The numbers that follow are not calculations or measurements: all are machine-learned estimates of what the specified method would give. Some random noise has been added.

Using ML-estimated r2SCAN, we find that the bulk-to-interface segregation energy for a single Hf interstitial at the interface of Si(001) with an overlayer of amorphous Al0.6Nd0.4O1.5 (remark: an idealized interface; a learned potential made the glass) is about -2.0 eV.
The ML-estimated r2SCAN result for the relaxed work of adhesion of Pt3Sn(111) bonded to rutile-type MgF2(101) with a sheet density of 1.4e15 C atoms per cm² in between (remark: not checked against measurements) is 0.02 J/m2.
The ML-estimated HSE06 value of the pair stabilization energy (energy saved by combining two neutral defects into a neutral complex) for Cu occupying one Si site as a nearest neighbour of the Cr-on-Si substitution in Si is 0.6 eV.
Our ML-estimated HSE06 estimate of the total vacancy-dopant binding energy for a vacancy decorated with two Zn and two Te on adjacent substitutional sites in silicon (remark: all defects neutral) is 9.50 eV.
The entry for interstitial vanadium in the first coordination shell of an interstitial Na atom in SiGe (F-43m) records the ML-estimated HSE06 binding energy (cost of moving the two defects far apart, all species neutral) as about 1.35 eV.
What does ML-estimated r2SCAN give for the best-site segregation energy (interface minus semiconductor interior) of Ga substituting for Si located at the Si(001)/ScSb (relaxed from COD 1527139) boundary (remark: an idealized interface)? about -1.22 eV.
Density functional theory with ML-estimated HSE06 puts the binding energy (drop in energy from two distant neutral defects to one neutral pair) for the Fe interstitial and an interstitial Cu atom in adjacent positions in the zinc-blende ZnSe lattice at 0.7 eV.
The binding energy that ML-estimated HSE06 assigns to a single Sc interstitial immediately neighbouring La substituting for Zn in wurtzite ZnO (remark: all defects neutral) is 0.0 eV.
For WSe2 (P63/mmc) with an interstitial Ti atom sitting right next to the As-on-Se substitution, ML-estimated HSE06 gives the pair binding strength (energy by which the neutral pair lies below its separate neutral constituents) as 2.0 eV.
The table lists the ML-estimated r2SCAN segregation energy per dopant atom for Ni at an interstitial site at an interface site in the V/Ge(001) stack (remark: an idealized interface) as -1.7 eV.
The ML-estimated r2SCAN result for the relaxed film-substrate work of separation of the Au(001)/B-ended aluminium diboride-type NbB2(0001) junction incorporating 9.0e14 O atoms per square centimetre (remark: not checked against measurements) is 0.3 J/m2.
At the ML-estimated HSE06 level, the pairwise binding energy for the 1NN complex of one Te atom in place of a host P atom with Sc at an interstitial site in zinc-blende GaP (remark: all defects neutral) is 0.1 eV.
